hexagonal Y5GaSb3 (yttrium gallium antimonide) (P63/mcm), neutral point defect V_Y, Y-rich by ML-r²SCAN -> unrelaxed formation energy 2.00 eV
BaTeGa4 (Imm2) by ML-r²SCAN -> resistivity times mean free path along worst axis 160 ×10⁻¹⁶ Ω m²